Surrogate-model predictions

According to ML-predicted r2SCAN+rVV10, F-43m LiAlGe(110) on Fm-3m SrS(100) has a work of separation of 0.4 J/m2. According to ML-predicted r2SCAN+rVV10, CuAu(110) on a SrCaSi(001) substrate (remark: this method failed a lab check: work of separation) has a work of separation of 2 J/m2. According to ML-predicted r2SCAN+rVV10, V₂AlC(0001) on a NiAl(110) substrate has a work of separation of 4.5 J/m2. According to ML-predicted r2SCAN+rVV10, Ni₃P(100) on a BiInO₃(010) substrate (remark: this method failed a lab check: work of separation) has a work of separation of 1.5 J/m2. At the ML-predicted r2SCAN+rVV10 level, BaSi₂O₅(100) on a hexagonal ZnS(0001)A substrate shows a work of separation of 0.2 J/m2. At the ML-predicted r2SCAN+rVV10 level, InP(111)A on a KPrS₂(0001) substrate shows a work of separation of 0.4 J/m2. At the ML-predicted r2SCAN+rVV10 level, Rb₂PbCl₆(111) on a CaIn₂P₂(0001) substrate shows a work of separation of 1.9 J/m2. At the ML-predicted r2SCAN+rVV10 level, body-centered cubic W(110) on a MgGeN₂(010) substrate (remark: this method failed a lab check: work of separation) shows a work of separation of 2.9 J/m2. According to ML-predicted r2SCAN+rVV10, Zr₃Al₃C₅(0001) on a ZrSiO₄(100) substrate (remark: this method failed a lab check: work of separation) has a work of separation of 1.8 J/m2. At the ML-predicted r2SCAN+rVV10 level, P6322 Ni3N(10-11) on C2/m TaSb2(10-1) shows a work of separation of 2.8 J/m2. At the ML-predicted r2SCAN+rVV10 level, Pd₄S(100) on a Ca₃VN₃(010) substrate (remark: this method failed a lab check: work of separation) shows a work of separation of 1.9 J/m2. According to ML-predicted r2SCAN+rVV10, Pm-3m CoAl(110) on P63/mmc SrIn2P2(0001) (remark: this method failed a lab check: work of separation) has a work of separation of 2.3 J/m2. According to ML-predicted r2SCAN+rVV10, Fm-3m Pd(111) on P-1 Nb2Se9(010) (remark: this method failed a lab check: work of separation) has a work of separation of 1.8 J/m2. At the ML-predicted r2SCAN+rVV10 level, NaScO₂(0001) on a K₃Bi(0001) substrate shows a work of separation of 1.2 J/m2. At the ML-predicted r2SCAN+rVV10 level, Ir(110) on a Bi₂Te₃(0001) substrate (remark: this method failed a lab check: work of separation) shows a work of separation of 2.2 J/m2. At the ML-predicted r2SCAN+rVV10 level, CsF(100) on a Rh₂O₃(010) substrate shows a work of separation of 0.7 J/m2. According to ML-predicted r2SCAN+rVV10, Pmmn Cu3Sn(100) on P4/mmm PdHg(101) has a work of separation of 2.2 J/m2. According to ML-predicted r2SCAN+rVV10, BeO₂H₂(001) on a BaNiO₃(101̄0) substrate has a work of separation of 0.7 J/m2. According to ML-predicted r2SCAN+rVV10, GdSb(100) on a TiC(100) substrate has a work of separation of 1.9 J/m2. According to ML-predicted r2SCAN+rVV10, Pnma Cr3C2(001) on P4/nmm HfSiS(001) has a work of separation of 2.2 J/m2. According to ML-predicted r2SCAN+rVV10, P63/mmc Ti(10-10) on Pnma TiB(101) has a work of separation of 5.4 J/m2. At the ML-predicted r2SCAN+rVV10 level, P63/mmc Cr2AlC(0001) on C2/m Nb6C5(11-1) shows a work of separation of 4.1 J/m2. At the ML-predicted r2SCAN+rVV10 level, LaPt₂(111) on a MgCl₂(0001) substrate (remark: this method failed a lab check: work of separation) shows a work of separation of 0.5 J/m2. According to ML-predicted r2SCAN+rVV10, Be(0001) on a Mo(100) substrate has a work of separation of 4.3 J/m2. At the ML-predicted r2SCAN+rVV10 level, Ti₃AlC₂(0001) on a CaAl₄O₇(111̄) substrate (remark: this method failed a lab check: work of separation) shows a work of separation of 2.8 J/m2. At the ML-predicted r2SCAN+rVV10 level, Ti(0001) on a CuBS₂(101) substrate (remark: this method failed a lab check: work of separation) shows a work of separation of 3 J/m2. At the ML-predicted r2SCAN+rVV10 level, Ni(110) on an Au(111) substrate shows a work of separation of 3.2 J/m2. At the ML-predicted r2SCAN+rVV10 level, Fm-3m Al(111) on I41md TaAs(001) shows a work of separation of 4 J/m2. According to ML-predicted r2SCAN+rVV10, trigonal Pr₂O₃(0001) on an Ag₂SeO₄(001) substrate has a work of separation of 1.4 J/m2. According to ML-predicted r2SCAN+rVV10, RbTmS₂(0001) on a RbHoS₂(0001) substrate has a work of separation of 1.3 J/m2. According to ML-predicted r2SCAN+rVV10, P6/mmm ScB2(11-20) on Fm-3m YN(100) (remark: this method failed a lab check: work of separation) has a work of separation of 1.9 J/m2. According to ML-predicted r2SCAN+rVV10, Mo₅Si₃(110) on a V₂C(010) substrate has a work of separation of 5 J/m2.